# Predictions of a model fitted to DFT (not calculations)

ML-r²SCAN+rVV10 gives Fr₂Li₂P₂S₆ [C2/m] a cohesive energy with SOC of 3.6 eV atom⁻¹. ML-DFT-r2SCAN predicts that Y₃Nb₂Sn₇ [Cmmm] has a cohesive energy with SOC of 4.3 eV atom⁻¹. ML-DFT-r2SCAN gives Cr6Ga5 [Ibam] a cohesive energy with SOC of 3.3 eV atom⁻¹. ML-DFT-r2SCAN predicts that Cu₂Ti₂O₅ [P2] has a cohesive energy with SOC of 5.8 eV atom⁻¹.